Estimated by a model fitted to DFT

estimated HSE06 predicts that the Ti(Al)–Ni(i) pair in theta-Al2O3 (remark: shallow levels aren't counted) has a (0/+) donor level above the valence band of 3.72 eV.
surrogate HSE06 predicts that Sn on B's site next to interstitial Li in h-BN (P63/mmc) has a pairing energy (Sn(B) (q = +1) + Li(i) (q = +1) ⇌ (Sn(B)-Li(i)) (q = +2), energy released on pairing) of -0.61 eV.
ML-estimated HSE06 gives the Mg(Hf)–Be(i) pair in monoclinic HfO2 a pairing energy (Mg(Hf) (q = -2) + Be(i) (q = 0) ⇌ (Mg(Hf)-Be(i)) (q = -2), energy released on pairing) of 0.53 eV.
ML-estimated HSE06 gives the Re(In)–Va(In) pair in bixbyite In2O3 (remark: shallow levels aren't counted) a (+/3+) transition level above the valence band of 1.04 eV.
ML-estimated r2SCAN predicts that Va(Al)-mediated Hf(Al) diffusion in wurtzite AlN (P6_3mc) (q = -2) has a migration barrier of 2.72 eV.
estimated r2SCAN gives As migration by the interstitial mechanism in InGaZnO4 (P2/m) (ordered crystalline, charge +1) a migration barrier of 0.78 eV.
surrogate HSE06 predicts that Zr migration by the interstitial mechanism in LiTaO3 (R3c) (rhombohedral, charge +4) has a migration barrier of 3.51 eV.
surrogate HSE06 gives the La(Sc)–Va(Sc) pair in cubic Sc2O3 a pairing energy (La(Sc) (q = 0) + Va(Sc) (q = -1) ⇌ (La(Sc)-Va(Sc)) (q = -1), energy released on pairing) of 0.83 eV.